formula; space group; case; method; remark; result
La2InTaO7; Imma; -; ML-r2SCAN meta-GGA; without LO-TO splitting; highest-frequency Γ mode without LO–TO splitting 794 1/cm
Tb2Yb14Ti7SnO40; Pnma; (001) surface, from the bulk band edges; ML-HSE06 hybrid DFT; 4f levels left out; valence band maximum below the vacuum level 6.76 eV
Nb16.9La16.3O66.8 glass; -; -; ML-r2SCAN+rVV10; a learned potential made the glass; energy of formation from the elements -3.35 eV per atom
K3BiSe3; P213; (210) surface, from the bulk band edges; ML-r2SCAN+rVV10; -; valence band maximum below the vacuum level 4.55 eV
In2SBi2; C2/m; (010) surface; ML-r2SCAN+rVV10; -; workfunction 4.10 eV
amorphous Si19Ge10Te37S34; -; -; ML-r2SCAN with HSE06's shift; "a learned potential made the glass; this method failed a lab check"; estimated Eg (Tauc) 0.95 eV
beryllium silicate (Be2SiO4); Pmn21; -; ML-r2SCAN meta-GGA; -; κL (avg., isotopically pure, 300 K, r2SCAN-BTE) 79 W/(m·K)
a-HfSiO4–PtPb interface; -; -; ML-r2SCAN meta-GGA; a learned potential made the glass; W_sep (unrelaxed) 0.22 J/m²
Cu(001)/In2O3(11−20) (corundum structure) stack; -; -; ML-r2SCAN+rVV10 with HSE06 band edges; -; electron injection barrier -0.44 eV
KNbO3/Pb0.5Ba0.5TiO3 interface (substrate: LaGaO3(001)); -; -; an ML model of a dielectric-dependent hybrid + SOC; this method failed a lab check; conduction band offset (Ba0.5Pb0.5TiO3 relative to KNbO3) 0.51 eV
Bi2Se3(0001)/rhombohedral Al2O3(01-12) heterostructure; -; -; ML-r2SCAN+rVV10 with HSE06 band edges; -; valence band offset (Bi2Se3 relative to Al2O3) 2.18 eV
monolayer HfSe2 on Pt3Sn(111); -; -; ML-r2SCAN+rVV10 with HSE06 band edges; this method failed a lab check; electron injection barrier 0.32 eV
CuPt2S4; P2/m; Si on S's site; ML-r2SCAN with HSE06 band edges; further charges may be stable; charge-state transition level (-1/0) referenced to the VBM 0.34 eV
Nb23Ti3.8Si2.7O70.5 glass; -; -; ML-r2SCAN+rVV10; a learned potential made the glass; density 3.99 g/cm3
Pb(111)/SrO-terminated SrTiO3(001) (cubic perovskite structure) stack; -; -; ML-r2SCAN+rVV10; this method failed a lab check; separation work 0.48 J/m²
PtSiS; P213; (110) surface; ML-r2SCAN+D4; -; valence band maximum below the vacuum level 5.54 eV